Machine-learning estimates for known or invented materials (not calculations).

When Mg₆CuNi₂ [No. 8] is calculated with ML-r2SCAN, the enthalpy of formation is -0.06 eV/atom. When MoSnSr₂O₆ [No. 14] is calculated with ML-r²SCAN+U, the electron band mass is 4.9 m0.